TiSe/SiGe(001) interface
functional: ML-r2SCAN with HSE06 band edges
remark: this method failed a lab check
electron barrier: 0.76 eV

Sc5Sn3/Ge(111) interface
functional: ML-r2SCAN with HSE06 band edges
remark: this method failed a lab check
electron barrier: 0.40 eV

Ru2B3/4H-SiC(0001) interface
functional: ML-r2SCAN with HSE06 band edges
remark: this method failed a lab check
electron barrier: 1.36 eV

Y2C/6H-SiC(0001) interface
functional: ML-r2SCAN with HSE06 band edges
remark: this method failed a lab check
electron barrier: 1.18 eV

ScNi/3C-SiC(110) interface
functional: ML-r2SCAN with HSE06 band edges
remark: this method failed a lab check
electron barrier: 0.51 eV

Ru2B3/Ga2AsSb(001) interface
functional: ML-r2SCAN with HSE06 band edges
remark: this method failed a lab check
electron barrier: 0.08 eV

HfGa2/GaN(10-10) interface
functional: ML-r2SCAN with HSE06 band edges
remark: this method failed a lab check
electron barrier: 0.56 eV

Be4B/GaN(000-1) interface
functional: ML-r2SCAN with HSE06 band edges
remark: this method failed a lab check
electron barrier: 0.50 eV

ScAu on N-terminated diamond(001)
functional: ML-r2SCAN with HSE06 band edges
remark: this method failed a lab check
electron barrier: 3.61 eV

SnP3/GaN(10-10) interface
functional: ML-r2SCAN with HSE06 band edges
remark: this method failed a lab check
electron barrier: 0.69 eV

PdSn4 on c-BN(110)
functional: ML-r2SCAN with HSE06 band edges
remark: this method failed a lab check
electron barrier: 2.25 eV

Nb3Pb/ZnSe(001) interface
functional: ML-r2SCAN with HSE06 band edges
remark: this method failed a lab check
electron barrier: 1.15 eV